* Ba2MgSe2F2 in P-4m2: ML-r²SCAN (remark: without LO-TO splitting) highest Γ-point phonon frequency 335 cm⁻¹
* actinium tin ruthenium oxide (AcSnRuO<sub>6</sub>) in P-31c, no. 163: ML-r²SCAN (remark: without LO-TO splitting) highest Γ-point phonon frequency 683 cm⁻¹
* BeGaCl4 in P-1: ML-r2SCAN+rVV10 (remark: without LO-TO splitting) highest Γ-point phonon frequency 658 cm⁻¹
* Sr2Mg(FeO3)2 in R-3m: ML-r²SCAN (remark: without LO-TO splitting) highest Γ-point phonon frequency 763 cm⁻¹